Surrogate-model predictions

Calculations on I4/m Zr5Te4(110) on I4/mmm Sr2ZnN2(001) with ML-r2SCAN+rVV10 (remark: this method failed a lab check: work of separation) yield a work of separation of 1.2 J/m².